Surrogate-model predictions

{"compound": "Fd-3m YIr2(111) on P63/mmc Ru(0001)", "method": "ML-predicted r2SCAN+rVV10", "ideal work of separation [J/m^2]": 4}
{"compound": "Fm-3m HfB12 (100) on a Pm-3n Nb3Sn (100) substrate", "method": "ML-predicted r2SCAN+rVV10", "ideal work of separation [J/m^2]": 5}
{"compound": "P4/nmm ZrSiS(001) on Fd-3m YNi2(111)", "method": "ML-predicted r2SCAN+rVV10", "ideal work of separation [J/m^2]": 2.2}
{"compound": "Pm-3m CoGa (110) on a Fm-3m ScAs (100) substrate", "method": "ML-predicted r2SCAN+rVV10", "ideal work of separation [J/m^2]": 1.7}
{"compound": "Cmcm ZrTe5 (010) on a P-3m1 HfTe2 (0001) substrate", "method": "ML-predicted r2SCAN+rVV10", "ideal work of separation [J/m^2]": 0.2}
{"compound": "C2/m CuAl(11-2) on Im-3m Mo(110)", "method": "ML-predicted r2SCAN+rVV10", "ideal work of separation [J/m^2]": 4.1}
{"compound": "Pnnm OsSb2(101) on I4/mmm K2UO4(001)", "method": "ML-predicted r2SCAN+rVV10", "ideal work of separation [J/m^2]": 0.4}
{"compound": "Fd-3m YPt2(111) on P4/mmm NbRu(110)", "method": "ML-predicted r2SCAN+rVV10", "ideal work of separation [J/m^2]": 4.2}
{"compound": "P4/mmm FePt (100) on a Cmce BaSiN2 (010) substrate", "method": "ML-predicted r2SCAN+rVV10", "remark": "this method failed a lab check: work of separation", "ideal work of separation [J/m^2]": 0.8}
{"compound": "Fd-3m ZrMo2(111) on P-3m1 TiS2(0001)", "method": "ML-predicted r2SCAN+rVV10", "remark": "this method failed a lab check: work of separation", "ideal work of separation [J/m^2]": 2.8}
{"compound": "P63/mcm Nb5N6(10-10) on Pm-3m TmAu(110)", "method": "ML-predicted r2SCAN+rVV10", "ideal work of separation [J/m^2]": 3.3}
{"compound": "Fm-3m LaTe (100) on an I4/mmm Ba4Sb2O (001) substrate", "method": "ML-predicted r2SCAN+rVV10", "remark": "this method failed a lab check: work of separation", "ideal work of separation [J/m^2]": 0.5}
{"compound": "Pnma Sb2Se3 (100) on a Cmcm BaZnOS (010) substrate", "method": "ML-predicted r2SCAN+rVV10", "ideal work of separation [J/m^2]": 0.3}
{"compound": "Pm-3m Fe4N(110) on Fm-3m TaC(100)", "method": "ML-predicted r2SCAN+rVV10", "ideal work of separation [J/m^2]": 2.9}
{"compound": "I4/mmm Pa (101) on a P6_3/mmc AgAlO2 (11-20) substrate", "method": "ML-predicted r2SCAN+rVV10", "remark": "this method failed a lab check: work of separation", "ideal work of separation [J/m^2]": 3.6}
{"compound": "Im-3m Nb (100) on a Fm-3m Ni (100) substrate", "method": "ML-predicted r2SCAN+rVV10", "ideal work of separation [J/m^2]": 4.4}
{"compound": "P4/mmm TiAlN2 (001) [rock salt (100)] on a Pm-3m Ca3PN (100) substrate", "method": "ML-predicted r2SCAN+rVV10", "remark": "this method failed a lab check: work of separation", "ideal work of separation [J/m^2]": 1.4}
{"compound": "Y (0001)/YAlO3 (100) interface", "method": "ML-predicted r2SCAN+rVV10", "remark": "this method failed a lab check: a work of adhesion's change between two substrates", "ideal work of separation [J/m^2]": 2}
{"compound": "Pnma Pt3Ge2 (100) on a P-31m CaSb2O6 (10-11) substrate", "method": "ML-predicted r2SCAN+rVV10", "remark": "this method failed a lab check: work of separation", "ideal work of separation [J/m^2]": 1.3}
{"compound": "F-43m InSb (100) on a C2/c SnNb2O6 (001) substrate", "method": "ML-predicted r2SCAN+rVV10", "ideal work of separation [J/m^2]": 0.5}
{"compound": "Cmcm YGe3(010) on R-3m NaLuS2(0001)", "method": "ML-predicted r2SCAN+rVV10", "remark": "this method failed a lab check: work of separation", "ideal work of separation [J/m^2]": 0.5}
{"compound": "Pmmn CuTe(001) on I41/a SrZnF4(001)", "method": "ML-predicted r2SCAN+rVV10", "remark": "this method failed a lab check: work of separation", "ideal work of separation [J/m^2]": 0.3}
{"compound": "Cmcm NbB (001) on a P6_3/mmc CrSb (0001) substrate", "method": "ML-predicted r2SCAN+rVV10", "ideal work of separation [J/m^2]": 3.2}
{"compound": "Cmcm ZrGe2 (010) on a P2_12_12 Pd7Se4 (010) substrate", "method": "ML-predicted r2SCAN+rVV10", "ideal work of separation [J/m^2]": 2.7}
{"compound": "Im-3m Na (111) on a Fm-3m PbS (100) substrate", "method": "ML-predicted r2SCAN+rVV10", "remark": "this method failed a lab check: work of separation", "ideal work of separation [J/m^2]": 0.5}
{"compound": "Pd (001)/KCl (110) interface", "method": "ML-predicted r2SCAN+rVV10", "remark": "this method failed a lab check: a work of adhesion's change between two substrates", "ideal work of separation [J/m^2]": 0.7}
{"compound": "P6_3/mmc Dy (0001) on a Fm-3m ThGe (100) substrate", "method": "ML-predicted r2SCAN+rVV10", "ideal work of separation [J/m^2]": 2.3}
{"compound": "Pm-3m CsAu (110) on a Fm-3m GeTe (111) substrate", "method": "ML-predicted r2SCAN+rVV10", "ideal work of separation [J/m^2]": 0.7}
{"compound": "C2/m NbSb2 (20-1) on a P4_2/mnm FeF2 (101) substrate", "method": "ML-predicted r2SCAN+rVV10", "remark": "this method failed a lab check: work of separation", "ideal work of separation [J/m^2]": 0.9}
{"compound": "Fm-3m TbAs(100) on Pm-3m ZrRh3(111)", "method": "ML-predicted r2SCAN+rVV10", "ideal work of separation [J/m^2]": 2.7}
{"compound": "Pm-3m Ti3InN (100) on a P4_2/nmc ZrO2 (001) substrate", "method": "ML-predicted r2SCAN+rVV10", "remark": "this method failed a lab check: work of separation", "ideal work of separation [J/m^2]": 2}
{"compound": "P6/mmm YSi2 (11-20) on a P2_13 PtAl (111) substrate", "method": "ML-predicted r2SCAN+rVV10", "ideal work of separation [J/m^2]": 3.1}